crystal; space group; system; method; remark; result
ZrCu3 gate electrode on Al2O3; -; -; ML-r2SCAN; a learned potential made the glass; unrelaxed work of separation 1.99 J/m2
TlRbSeO3; P-3m1; -; ML-r2SCAN; -; hole effective mass m_p* 1.65 m₀
PSrScAu2; P42/mnm; -; ML-r2SCAN; -; unscreened plasma frequency ω_p from the r²SCAN functional 3.07 eV
YMoN3; P21/m; Dy incorporated on the Y sublattice; ML-HSE06; "further charges may be stable; 4f levels left out"; donor level (+/0) above E_v 0.04 eV
Ge3Te2O12; R-3; -; ML-r2SCAN and PBEsol+U; -; static dielectric constant ε_0 9.0
VMn3Ru4(001); Pmmm; -; ML-r2SCAN; -; vacuum work function 4.46 eV
YAsF8; P-1; -; ML-r2SCAN; without LO-TO splitting; highest phonon wavenumber at q = 0 (without LO–TO splitting) 753 cm⁻¹
O12H15N3Mo; P-1; -; ML-HSE06; -; predicted band gap 5.05 eV